A fitted model's guesses (not simulated directly)

* Al1 Cu5 In1 Sb1 Te4 [P$\bar{1}$]: ML-DFT-HSE06 predicted E$_{g}$ 0.37 eV
* ZnFeO [Ima2]: ML-DFT-HSE06 predicted E$_{g}$ 0.05 eV